# Estimates from a network trained on simulations for real and hypothetical materials

Calculations on Ga2Ru3Ti3 [R3m, rhombohedral] with ML-r2SCAN meta-GGA yield a plasma frequency of 0.5 eV.
Calculations on Cu2Mg7Ca3 [R-3m, rhombohedral] with ML-r2SCAN meta-GGA yield a plasma frequency of 4.7 eV.
Calculations on Y2RuIr4Si3 [P-4m2] with ML-r2SCAN meta-GGA yield a plasma frequency of 2.9 eV.
Calculations on Pb3Y5Ge [P63/mcm, hexagonal] with ML-r2SCAN meta-GGA yield a plasma frequency of 1.9 eV.
With ML-r2SCAN meta-GGA, we obtain for Ni6Ga8Mg2CaBa3 [Fm-3m, cubic] a plasma frequency of 2.9 eV.
Calculations on Pd4RhMg5 [P4/mmm, tetragonal] with ML-r2SCAN meta-GGA yield a plasma frequency of 5.4 eV.
With ML-r2SCAN meta-GGA, we obtain for Ga7Ti3 [C2/m, monoclinic] a plasma frequency of 3.7 eV.
With ML-r2SCAN meta-GGA, we obtain for CuAg2Pd6 [P4/mmm, tetragonal] a plasma frequency of 5.5 eV.
With ML-r2SCAN meta-GGA, we obtain for Ga2Ni3GeIr6 [P-3m1, trigonal] a plasma frequency of 4.3 eV.
With ML-r2SCAN meta-GGA, we obtain for AlRuHfSc [P4mm, tetragonal] a plasma frequency of 2.4 eV.
With ML-r2SCAN meta-GGA, we obtain for La4PdZn [P4/mmm] a plasma frequency of 3.4 eV.
With ML-r2SCAN meta-GGA, we obtain for Pd4ErCa3 [Im-3m, cubic] a plasma frequency of 5.1 eV.
Calculations on Pr7P5Te [Cmmm, orthorhombic] with ML-r2SCAN meta-GGA yield a plasma frequency of 2.5 eV.
Calculations on CuY3 [Pmm2, orthorhombic] with ML-r2SCAN meta-GGA yield a plasma frequency of 2.1 eV.
With ML-r2SCAN meta-GGA, we obtain for ScIrCuSi [P63mc, hexagonal] a plasma frequency of 4.4 eV.
Calculations on SnIn2SbTe4 [P2/m, monoclinic] with ML-r2SCAN+rVV10 yield a plasma frequency of 4.0 eV.
Calculations on AlSc2Se [Pmmn, orthorhombic] with ML-r2SCAN meta-GGA yield a plasma frequency of 3.0 eV.
Calculations on Ba3Pd2 [R-3] with ML-r2SCAN, from the Fermi surface yield a mean plasma frequency of 1.8 eV.
Calculations on Pd2Ag8Si3 [C2/m, monoclinic] with ML-r2SCAN meta-GGA yield a plasma frequency of 4.8 eV.
With ML-r2SCAN meta-GGA, we obtain for Co2LaSi2 [P4/nmm, tetragonal] a plasma energy in r2SCAN of 3.0 eV.
Calculations on W4P2C [C2/m, monoclinic] with ML-r2SCAN meta-GGA yield a plasma energy in r2SCAN of 4.4 eV.
With ML-r2SCAN meta-GGA, we obtain for SnAl5Sr5 [P-6m2, hexagonal] a plasma frequency of 2.3 eV.
Calculations on spinel Ti2LiS4 with ML-r2SCAN+rVV10 yield a plasma frequency of 1.9 eV.
Calculations on BiGeSi2 [R-3m] with ML-r2SCAN+rVV10, from the Fermi surface yield a mean plasma frequency of 6.1 eV.